Estimates for ideal, clean interfaces

crystal	functional	interfacial work of separation [J/m²]
SiO2 (10-11) (P3221) with a Pr2O3 (0001) (P-3m1) overlayer	surrogate r²SCAN+rVV10	2.54
YIr2 (111) (Fd-3m) with a NdSb (100) (Fm-3m) overlayer	surrogate r²SCAN+rVV10	2.28
CuAl2 (110) (I4/mcm) with a Ni3Si (111) (Pm-3m) overlayer	surrogate r²SCAN+rVV10	3.87
ScGe (001) (Cmcm) with a Hf3Ge2 (111) (P4/mbm) overlayer	surrogate r²SCAN+rVV10	2.79